Estimates, from a fitted model

For each compound: ML-estimated room-temperature resistivity [μΩ cm]; ML-estimated room-temperature thermal conductivity [W/m·K]; ML-estimated T_m [K]; ML-estimated volume per atom [Å^3]; ML-estimated shear modulus μ [GPa]
CaPd2In9 | 27.3, 28, 815, 23, 23.3
monoclinic Nb2CrNi4 [#12] | 49.2, 19, 1577, 12.9, 89
YGe5 | 45.6, 18, 918, 20, 44.8
Na0.5Al0.98Si1.5Ga0.014 | 122, 5.7, 977, 20, 27.6
Cr17Se15 | 415, 4.0, 1440, 17.7, 23.5
CeMn2 | 147, 5.5, 1245, 18.2, 32.5
Ca3Ir4Si13 | 149, 10, 1583, 16.8, 58
Ca5FeAl3 | 88, 2.3, 1047, 26, 24.2
La4SnSb4 | 118, 1.3, 1859, 33, 31.1
TaGa | 57, 18, 1844, 16.3, 82
LaAl1.56Si0.44 | 70, 10, 1704, 24, 51
BaMn2Ru2 | 171, 3.6, 1285, 19.9, 30.3
DyNi2In2C | 49.1, 18, 1450, 16.0, 52
Zr4Pt2O | 385, 2.3, 1994, 17.2, 49.5
YRh2B2C | 46.0, 24, 2002, 12.2, 58
LaPt3Ge | 69, 12, 1691, 18.9, 51
K0.97Ag0.03Ru2As2 | 80, 12, 1388, 21, 26.7
ZrInPd | 86, 8, 1593, 19.2, 56
Ca2Ce9Mg3As7 | 201, 1.2, 1715, 27, 32.5
Hf2InO | 69, 14, 1979, 16.7, 57
Y6CoS2 | 163, 1.7, 1622, 24, 34.8
LaSb3Os | 145, 6.2, 1587, 25, 43.8
orthorhombic B2Mn2Ga [#65] | 462, 11, 1544, 9.6, 94
Ti3PtN | 97, 12, 2144, 13.6, 94
LaSi2Co3 | 50.0, 11, 1715, 14.7, 88
NaAl0.99Ga0.01Si | 1905, 4.2, 1046, 21, 22.8
LuRu2.1Al0.9B2 | 66, 17, 1996, 13.0, 104
Y2P | 93, 11, 2119, 24, 45.2
Al5Sb3 | 34.0, 24, 891, 23, 26.4
Tl0.99Mg0.01 | 18.8, 40, 535, 29, 5.3